These calculated values have been blurred a little, so none is exact

compound  space group  system  functional  remark  result
TiO2  -  +1 state of diffusing Au interstitials, rutile  approximate r2SCAN  -  long-range migration barrier (along [0 0 1]) 0.79 eV
BN  F-43m  Zn on B moving with a neighbouring V_B with charge -4, zinc-blende  approximate r2SCAN  The guest and the vacancy have formal charges of one sign, so they may repel, and be kept together only by the definition  diffusion barrier (in all three dimensions) 3.24 eV
BeO  -  Ti_Be with a neighbouring V_Be in charge state 0, wurtzite  approximate r2SCAN  -  migration barrier (within the (0 0 1) plane) 2.78 eV
InP  F-43m  mobile interstitial Pt, q = 0, zinc-blende  approximate r2SCAN  -  migration enthalpy (in all three dimensions) 0.3 eV
zinc-blende GaP  -  S_P–V_P complex with charge -2  approximate r2SCAN  -  activation energy for migration (in all three dimensions) 3.01 eV
θ-Al2O3  -  N interstitial with charge -1  approximate r2SCAN  -  energy barrier for diffusion (excluding formation) (along [0 1 0]) 0.96 eV
La2O3  P-3m1  0 state of vacancy-assisted S on O sites (with V_O), hexagonal  approximate HSE06  At the highest saddle the closed shell isn't the lowest electronic state; In r2SCAN a state with 2 unpaired electrons is lower at the lowest form or the saddle, and no path was calculated in it  rate-limiting migration barrier (within the (0 0 1) plane) 2.99 eV
SiC  P63mc  diffusing K interstitials in charge state +1, 4H  approximate r2SCAN  r2SCAN's barrier changed by -0.42 eV from the smaller supercell to the larger, so it may not be converged in the cell's size; At the highest saddle the closed shell isn't the lowest electronic state  activation energy for migration (within the (0 0 1) plane) 1.94 eV
β-Si3N4  -  As on the N site paired with a N vacancy in the +1 charge state  approximate r2SCAN  -  migration barrier (along [0 0 1]) 5.03 eV
SiO2  P3221  interstitial K atoms in charge state +1, α-quartz  approximate HSE06  -  migration energy (along [0 0 1]) 0.36 eV
fcc Cu  -  Si on Cu moving with a neighbouring V_Cu  approximate r2SCAN  -  activation energy for migration (in all three dimensions) 0.67 eV
C  Fd-3m  Cr interstitial with charge 0, diamond-cubic  approximate r2SCAN  At the highest saddle the closed shell isn't the lowest electronic state  hopping barrier for long-range diffusion (in all three dimensions) 3.82 eV